Properties predicted by machine learning for known or invented materials (not simulated directly):

[ML-HSE06] monoclinic HoN3O9 in P21/c (remark: 4f levels left out): estimated bandgap = 5.37 eV
[ML-r²SCAN+U] ludwigite-type Ni5SnO10B2 in Pnma, (001) slab: ionization energy = 5.66 eV
[ML-PBEsol] VNi5Ge3 in P63/mcm, (10-10) surface: vacuum work function = 4.91 eV
[ML-HSE06 with spin–orbit coupling] InGaAs (In content 68.75%)/In0.0625Al0.5Ga0.4375As0.6875Sb0.3125 interface, (001) orientation, at the in-plane lattice constant of InP (remark: this method failed a lab check): CBO (In0.0625Al0.5Ga0.4375As0.6875Sb0.3125 − In0.6875Ga0.3125As) = 0.91 eV
[ML-r²SCAN+rVV10 with HSE06 band edges] single-layer PbI2 supported on HfSiS (remark: this method failed a lab check): electron barrier height = 0.48 eV
[ML-r²SCAN+rVV10] triclinic As23Se2S24I23 in P1, (101) slab: specific surface energy = 0.19 J/m2
[ML-r²SCAN] Zn4SeS3 in P-43m, neutral Se vacancy, Se-rich: defect formation enthalpy ΔHf = 3.97 eV
[ML-r²SCAN+rVV10] amorphous Al58N32H10 at 2.346 g/cm³ (remark: a learned potential made the glass): Young modulus = 174 GPa
[ML-r²SCAN] Al65Ge12Te23 glass (remark: a learned potential made the glass): DC dielectric constant = 15.2
[ML-r²SCAN] tetragonal zirconium cobalt silicide ZrCo4Si2 in P42/mnm, (201) slab: vacuum work function = 4.39 eV
[ML-r²SCAN] hexagonal intermetallic MgGa5 in P6/mmm: intrinsic resistivity at 300 K = 14.1 μΩ·cm
[ML-r²SCAN+rVV10] 50.3ZrO2–15.1Sc2O3–23.9TiO2–10.7Y2O3 glass (mol%) (remark: a learned potential made the glass): Young modulus = 133 GPa
[ML-r²SCAN] CsAlCr2O8 in C2/m: ε(0) = 6.8
[ML-r²SCAN+rVV10] monoclinic sodium palladium bromide Na2PdBr8 in C2/m: electron effective mass m* = 1.02 m_0
[ML-r²SCAN] Fe6VO12 in R-3, (3-1-24) surface: specific surface energy = 0.78 J/m2
[ML-r²SCAN+rVV10] 82.4ZrO2–17.6Nb2O5 glass (mol%) (remark: a learned potential made the glass): Young modulus = 121 GPa
[ML-r²SCAN] Ga3Al5Si in P4/mmm, (100) surface: specific surface energy = 0.78 J/m2
[ML-TASK] Sr2Th5O12 in P-1: estimated bandgap = 5.60 eV
[ML-r²SCAN] 69.5Al2O3–30.5SiO2 glass (mol%) (remark: a learned potential made the glass): ΔEf = -3.08 eV per atom
[ML-r²SCAN] CaGa2S4 in Fddd: effective mass of holes = 0.99 m_0
[ML-r²SCAN] ScRh/GaP(100): interface energy E_int = 0.43 J/m2
[ML-r²SCAN] keithconnite (Pd20Te7): shear modulus = 23.5 GPa
[ML-r²SCAN] orthorhombic AlLiP4O12 in Pbcn (remark: without LO-TO splitting): highest-frequency Γ mode without LO–TO splitting = 1372 1/cm
[ML-r²SCAN+rVV10 with HSE06 band edges] monolayer PtTe2 on IrO2(110) (remark: this method failed a lab check): electron barrier height = 0.81 eV